A fitted model's guesses (not calculations):

monoclinic LiSbBr4 (P2/m); ML-DFT-HSE06; ε_inf: 4.64